Estimated by a model fitted to DFT

At the surrogate r2SCAN+rVV10 level, Zr5Ge3 (10-10)/Ba3SnO (110) shows a work of interfacial separation of 1.4 J m⁻².
At the surrogate r2SCAN+rVV10 level, PtAl (110)/Ni3C (01-12) shows a work of interfacial separation of 3.7 J m⁻².
At the surrogate r2SCAN+rVV10 level, I4/mcm Nb5Ge3(110) on Im-3m Nb(110) shows a work of interfacial separation of 4 J m⁻².
According to surrogate r2SCAN+rVV10, Pt(001) on MoN-ended MoN(11−20) (δ-MoN structure) (remark: this method has passed no lab check, and failed one on pairs that react) has a work of separation (WoS) of 4.2 J m⁻².
At the surrogate r2SCAN+rVV10 level, Tm (10-11)/TaB (010) shows a work of interfacial separation of 3.9 J m⁻².
According to surrogate r2SCAN+rVV10, ScGe (111)/ZrTe (10-10) has a work of interfacial separation of 0.8 J m⁻².
At the surrogate r2SCAN+rVV10 level, Ra (100)/HfRu (110) shows a work of interfacial separation of 1.5 J m⁻².
At the surrogate r2SCAN+rVV10 level, Cu3TaS4 (110)/La2Hf2O7 (110) shows a work of interfacial separation of 0.7 J m⁻².
At the surrogate r2SCAN+rVV10 level, BaSnO3 (110)/Li2AgSb (110) shows a work of interfacial separation of 1.4 J m⁻².
At the surrogate r2SCAN+rVV10 level, LaRu2 (100)/Pd7Se2 (001) shows a work of interfacial separation of 3.9 J m⁻².
At the surrogate r2SCAN+rVV10 level, BaAg2 (011)/Sr3As4 (010) (remark: this method failed a lab check: work of separation) shows a work of interfacial separation of 0.8 J m⁻².
According to surrogate r2SCAN+rVV10, a Fe (110)/VC (001) (rock salt structure) stack (remark: this method has passed no lab check, and failed one on pairs that react) has a work of separation (WoS) of 3.7 J m⁻².
According to surrogate r2SCAN+rVV10, fcc Co (110)/ZnGa2O4 (110) (remark: this method failed a lab check: work of separation) has a work of interfacial separation of 1.7 J m⁻².
According to surrogate r2SCAN+rVV10, Fm-3m HoS(100) on P42/mnm IrO2(110) has a work of interfacial separation of 3.2 J m⁻².
At the surrogate r2SCAN+rVV10 level, PtIn2 (111)/NaErS2 (10-14) (remark: this method failed a lab check: work of separation) shows a work of interfacial separation of 0.7 J m⁻².
According to surrogate r2SCAN+rVV10, Fm-3m NbC(100) on I41/amd Mo2N(001) has a work of interfacial separation of 2.6 J m⁻².